Compound; Symmetry; System; Theory; Remark; Result
Pb2MgO2Br2; C2/m, No. 12; -; ML-HSE06, on the structure from r²SCAN+rVV10; -; electronic permittivity in HSE06 4.59
MnFe2Ni; I4/mmm, No. 139; -; ML-r2SCAN; -; plasma frequency 4.58 eV
amorphous Si84Sc12Y4 oxide; -; -; ML-r2SCAN; a learned potential made the glass; predicted gap with tail states 4.67 eV
Li4Hf3Zr7Ir8Cu3Sn6Sb4; Pm, No. 6; -; ML-r2SCAN; -; electronic permittivity by r2SCAN 17.0
AgMg(110)–LiGaO2(010) (β-NaFeO2 structure) interface; -; -; ML-r²SCAN+rVV10 with HSE06 band edges; -; electron barrier 1.20 eV
Mn6CuNiTe12Mo6; P-6, No. 174; -; ML-r²SCAN+rVV10; -; bulk modulus 48.8 GPa
(H3O)Li(HSO4)2; P21/c, No. 14; -; ML-r²SCAN+rVV10; -; mean electron effective mass 0.58 m_e
K4CeAc3S8; R-3m, No. 166; -; ML-r²SCAN+rVV10; -; predicted band gap 1.06 eV
Mn4Ga3Fe; I4/mmm; (110) surface; ML-r2SCAN; -; surface energy 1.47 J/m2
CsRbZrTe3; P21/c; temperature: 300; ML-r²SCAN+rVV10; -; mean lattice thermal conductivity with one isotope of each element at 300 K by the Boltzmann equation in r2SCAN 0.34 W/(m K)
amorphous Sb20Al19Ge10Te51; -; -; an ML model of a learned potential; -; density 5.23 g/cm³
Hf5C6; Cmmm, No. 65; -; ML-r2SCAN; -; phonon-limited resistivity at 300 K 20.6 μΩ cm
Ba0.5Ca0.5ZrO3/LaSc0.25Lu0.75O3 heterostructure, pseudomorphic on K0.5Na0.5NbO3(001); -; -; an ML model of a dielectric-dependent hybrid + spin-orbit coupling; this method failed a lab check; electron barrier from the first layer into the second 1.88 eV
Y6ZnBi2; P-62m; -; ML-r²SCAN+rVV10; -; bulk modulus 59 GPa
NaLi2ScO3; C2/m; -; ML-r2SCAN; -; formation energy -2.59 eV/atom
a-Si0.54Hf0.17Ti0.16Ca0.13O1.87; -; -; ML-r2SCAN; a learned potential made the glass; static dielectric constant 8.7